About these data: all values are estimated by a machine-learned model of the named method and are neither calculated nor measured. Some random noise has been added.

The surrogate r2SCAN functional places the relaxed adhesion energy (work per area to split the interface, minimized over which surface keeps the impurity) for the Sb(0001)/CuAl2-type Ta2Si(101) stack with a sheet density of 1.2e15 N atoms per cm² between the layers (remark: not checked against measurements) at 0.1 J/m2.
The surrogate HSE06 data give the pair binding strength (energy by which the neutral pair lies below its separate neutral constituents) for a single Pd atom replacing Cu as a nearest neighbour of As at a site normally held by O in cuprite Cu2O as 1.5 eV.
Our surrogate HSE06 estimate of the binding energy (cost of moving the two defects far apart, all species neutral) for an extra C atom between lattice sites in the first coordination shell of the Zr_i defect in silicon is 1.5 eV.
The surrogate HSE06 number for the total complex binding energy (summed formation energies of the neutral constituents minus that of the neutral cluster) of a single CN3V defect in Ge is 5.51 eV.
Method: surrogate HSE06; property: pair binding energy (neutral charge states, negative if unbound); structure: a single Ca atom replacing Si as a nearest neighbour of the Fe_i defect in silicon; value: about 2.5 eV.
The surrogate HSE06 prediction for the neutral-pair binding energy of substitutional Na on the W site adjacent to a single Ru adatom in monolayer WSe2 is 2.8 eV.
The short answer is that the surrogate HSE06 total cluster binding energy for a vacant site bordered by one Ge and two S in substitutional positions in silicon (remark: all defects neutral) is 6.05 eV.
As for Ca substituting for Ge paired with the La_Ge substitutional defect at nearest-neighbour distance in SiGe, the defect-pair binding energy (all species neutral, positive for attraction) with surrogate HSE06 comes out at about 1.7 eV.
